Surrogate-model predictions

C on Al's site next to Zr on Al's site in wurtzite AlN [P63mc] was studied in ML-HSE06 (remark: shallow levels aren't counted), where its double donor level (2+/+) above Ev equals 3.22 eV. Ca on Ga's site next to W on Ga's site in wurtzite GaN [P63mc] was studied in ML-predicted HSE06 (remark: shallow levels aren't counted), where its double donor level (2+/+) above Ev equals 1.71 eV. Antisite Hf on the O sublattice complexed with the N interstitial in m-HfO2 was studied in surrogate HSE06 (remark: shallow levels aren't counted), where its double acceptor level (-/2-) above Ev equals 4.53 eV. Mo on Zr's site next to Ti on Zr's site in monoclinic ZrO2 [P21/c] was studied in ML-HSE06 (remark: shallow levels aren't counted), where its triple donor level (3+/2+) above Ev equals 0.08 eV. A substitutional Ag impurity complexed with the Cr interstitial in Si was studied in estimated HSE06 (remark: shallow levels aren't counted), where its donor level (+/0) above Ev equals 0.41 eV. Within estimated HSE06, Ca replacing Al complexed with the N interstitial in alpha-Al2O3 [R-3c] (remark: shallow levels aren't counted) is found to have a donor level (+/0) above Ev of 1.95 eV. Si replacing O complexed with the H interstitial in ordered Hf0.5Zr0.5O2 [Pc] (ordered alloy) was studied in surrogate HSE06 (remark: shallow levels aren't counted), where its transition level (3+/+) above Ev equals 2.73 eV. Within surrogate HSE06, Na replacing Si complexed with Sn replacing Si in β-Si3N4 [P63/m] (remark: shallow levels aren't counted) is found to have a double acceptor level (-/2-) above Ev of 2.28 eV. Within ML-estimated HSE06, Pt replacing Si complexed with the Mn interstitial in 3C-SiC (remark: shallow levels aren't counted) is found to have a donor level (+/0) above Ev of 1.14 eV.